These calculated values have been blurred a little, so none is exact

{"compound": "bulk 2H-MoS2", "system": "C atom occupying a S site", "method": "approximate HSE06", "-1/-2 level, VBM-referenced [eV]": 1.69}
{"compound": "crystalline InGaZnO4, with Ga and Zn ordered in rows", "system": "substitutional Sn on the In site and the V_Ga defect on neighbouring sites", "method": "approximate HSE06", "remark": "Sn_In–v_Ga(+2) can rearrange into a lower defect; the host may rearrange around Sn_In–v_Ga(+2); the host may rearrange around v_Ga(0); v_Ga can rearrange into a lower defect", "binding energy associated with Sn_In(+1) + v_Ga(0) + h⁺ → Sn_In–v_Ga(+2) [eV]": 0.8}
{"compound": "β-Ga2O3", "system": "nearest-neighbor pair of the Ga vacancy and Zn in place of one Ga atom", "method": "approximate HSE06", "remark": "Zn_Ga–v_Ga(-3) may not be converged; Zn_Ga–v_Ga can rearrange into a lower defect", "position of the 0/-3 level above the VBM [eV]": 1.84}
{"compound": "tungstenite (WS2)", "space_group": "P63/mmc", "system": "C_S-O_S pair", "method": "approximate HSE06", "remark": "C_S–O_S(-1) has its parts in two layers", "binding energy (positive if they attract) (C_S(-1) + O_S(0) → C_S–O_S(-1)) [eV]": 0.15}
{"compound": "monoclinic ZrO2", "system": "Sc on Zr's site next to Ta on Zr's site", "method": "approximate HSE06", "binding energy associated with Sc_Zr(-1) + Ta_Zr(+1) → Sc_Zr–Ta_Zr(0) [eV]": -0.12}
{"compound": "wurtzite GaN", "system": "complex of In substituting for Ga and a Mn atom occupying a Ga site", "method": "approximate HSE06", "+1/0 transition level relative to the CBM (downward) [eV]": 2.45}
{"compound": "wurtzite AlN", "space_group": "P63mc", "system": "nearest-neighbor pair of Ca at an Al site and a Be_Al substitution", "method": "approximate HSE06", "remark": "the host may rearrange around Be_Al–Ca_Al(+2); the host may rearrange around Be_Al–Ca_Al(+1)", "+2/+1 level, VBM-referenced [eV]": 0.61}
{"compound": "alpha-Al2O3", "space_group": "R-3c", "system": "H_i-O_i complex", "method": "approximate HSE06", "remark": "the host may rearrange around H_i–O_i(+3)", "+3/+2 ionization level above the VBM [eV]": 0.19}
{"compound": "hafnon, HfSiO4", "system": "La on Hf's site next to Si on Hf's site", "method": "approximate HSE06", "energy lowering upon pairing, La_Hf(-1) + Si_Hf(-1) → La_Hf–Si_Hf(-2) [eV]": 0.3}
{"compound": "diamond cubic Si", "space_group": "Fd-3m", "system": "interstitial N next to interstitial N", "method": "approximate HSE06", "complex binding energy with E_F at the conduction band's bottom [eV]": 3.38}
{"compound": "4H-SiC", "system": "one Mg atom in place of a host Si atom next to Mg occupying one Si site", "method": "approximate HSE06", "remark": "Mg_Si–Mg_Si can rearrange into a lower defect", "energy of the -2/-3 transition below the conduction band bottom [eV]": 1.84}
{"compound": "Hf0.5Zr0.5O2 in hafnia's polar orthorhombic form, with Hf and Zr in alternate (001) planes", "system": "Sr on Hf's site next to Sr on Hf's site", "method": "approximate HSE06", "remark": "the host may rearrange around Sr_Hf–Sr_Hf(0)", "thermodynamic 0/-2 level above the valence band [eV]": 1.28}
{"compound": "rutile GeO2", "space_group": "P42/mnm", "system": "Al on Ge's site next to interstitial H", "method": "approximate HSE06", "binding energy in the neutral charge state [eV]": 4.06}
{"compound": "W", "system": "substitutional In on the W sublattice diffusing with a W vacancy, bcc", "method": "approximate r2SCAN", "rate-limiting migration barrier (in all three dimensions) [eV]": 1.92}
{"compound": "zinc-blende GaP", "system": "interstitial H", "method": "approximate HSE06", "E_C − ε(+1/-1) [eV]": 1.13}
{"compound": "α-quartz SiO2", "space_group": "P3221", "system": "F_i defect and the Mg-on-Si substitution on neighbouring sites", "method": "approximate HSE06", "remark": "Mg_Si–F_i(+2) can rearrange into a lower defect; the host may rearrange around Mg_Si–F_i(+2); Mg_Si–F_i(+1) can rearrange into a lower defect; the host may rearrange around Mg_Si–F_i(+1); Mg_Si–F_i can rearrange into a lower defect", "ε(+2/+1) referenced to the valence band edge [eV]": 0.21}
{"compound": "rock-salt MgO", "system": "V_O defect and the Al_Mg substitutional defect on neighbouring sites", "method": "approximate HSE06", "binding energy, neutral complex from neutral partners [eV]": 0.34}
{"compound": "C", "space_group": "Fd-3m", "system": "+1 state of interstitially diffusing Na, diamond-cubic", "method": "approximate r2SCAN", "rate-limiting migration barrier (in all three dimensions) [eV]": 2.01}
{"compound": "monoclinic HfO2", "space_group": "P21/c", "system": "C on the O site paired with a Cu_i interstitial", "method": "approximate HSE06", "remark": "a level of C_O–Cu_i may be missing", "fixed-charge binding energy (q = 0) [eV]": 1.99}
{"compound": "zinc-blende CdTe", "system": "As on Te's site next to a vacancy of Cd", "method": "approximate HSE06", "remark": "the host may rearrange around As_Te–v_Cd(-1); As_Te–v_Cd can rearrange into a lower defect", "position of the -1/-2 level above the VBM [eV]": 0.76}
{"compound": "ZnTe", "space_group": "F-43m", "system": "Ta_int, q = +2, zinc-blende, unpaired electrons: 3", "method": "approximate r2SCAN", "remark": "The search reached its limit of time before it had tried every likely hop, so a lower path is likelier than usual; If the spin changes on the way, to 1 unpaired electrons, the barrier in r2SCAN could be as low as 1.74 eV", "hopping barrier for long-range diffusion (in all three dimensions) [eV]": 1.72}
{"compound": "β-Si3N4", "space_group": "P63/m", "system": "nearest-neighbour pair of C on the Si sublattice and Ge substituting for Si", "method": "approximate HSE06", "-1/-2 thermodynamic level (from VBM) [eV]": 3.84}
{"compound": "Si2N2O", "space_group": "Cmc21", "system": "F on O's site next to a vacancy of N", "method": "approximate HSE06", "remark": "F_O–v_N can rearrange into a lower defect; v_N(+3) can rearrange into a lower defect; v_N can rearrange into a lower defect", "binding energy at E_F = the valence band's top [eV]": -1.27}
{"compound": "wurtzite ZnO", "space_group": "P63mc", "system": "Si_Zn-V_Zn complex", "method": "approximate HSE06", "ε(+1/0) above the valence band maximum [eV]": -0.32}